At the ML-r2SCAN meta-GGA level, a crystalline Hf₃NbC₄ electrode on HfO₂, interfacial oxygen 4.5 nm⁻² (remark: a learned potential made the glass; this method failed a lab check) shows a Φm,eff of 3.60 eV. According to an ML model of a dielectric-dependent hybrid with spin–orbit coupling, the interface of YAl₀.₂₅In₀.₇₅O₃ with KTa₀.₂₅Sb₀.₇₅O₃ on PrScO₃(001) (remark: this method failed a lab check) has a ΔEv (YAl₀.₂₅In₀.₇₅O₃ relative to KTa₀.₂₅Sb₀.₇₅O₃) of 0.38 eV. According to ML-r2SCAN with HSE06 band edges, Cl_O in scandium oxysulphide (P6₃/mmc) (growth conditions giving the lowest defect formation energy) (remark: further charges may be stable) has a formation energy with the Fermi level at midgap of 1.80 eV. According to ML-r2SCAN+rVV10, Sr₄Ni₃Bi₈ (P4̄m2) has an average linear thermal expansion coefficient at 300 K of 16.3 ×10⁻⁶ K⁻¹.